Machine-learning estimates, not calculations

Task: estimate the ML-r²SCAN+rVV10 result for Rh (111) on a LaMg3 (111) substrate.
Answer: work per unit area to separate the interface into two free surfaces 3.9 J/m^2

Q: What does ML-r²SCAN+rVV10 give for Ru (10-11) on a NbIr (101) substrate?
A: The work per unit area to separate the interface into two free surfaces is 5.67 J/m^2.